## Nb₂Te₉ (1 1̄ 0) (#2), from the bulk band edges
ML-r2SCAN+rVV10 results
E_vac − E_VBM: 4.65 eV

## SrCaGeO₄ (0 0 1) (#11), from the bulk band edges
ML-DFT-r2SCAN results
E_vac − E_VBM: 4.39 eV

## K₃MnRh₃S₈ (101̄4) (#166), from the bulk band edges
ML-DFT-r2SCAN results
E_vac − E_VBM: 4.67 eV

## ScAs₃Se₆ (1 0 1̄) (#11), from the bulk band edges
ML-r2SCAN+rVV10 results
E_vac − E_VBM: 4.94 eV

## Mg3HgSe4 (P-43m), (100) surface, from the bulk band edges
ML-r2SCAN+rVV10 results
E_vac − E_VBM: 6.52 eV

## LaAlO3 (R-3c), (10-11) surface, from the bulk band edges
ML-DFT-HSE06 results
E_vac − E_VBM: 6.96 eV

## scandium oxychloride (0 0 1) (#59), from the bulk band edges
ML-r2SCAN+rVV10 results
E_vac − E_VBM: 8.41 eV

## Na2PtS2 (Cmc21), (010) surface, from the bulk band edges
ML-DFT-HSE06 results
E_vac − E_VBM: 4.57 eV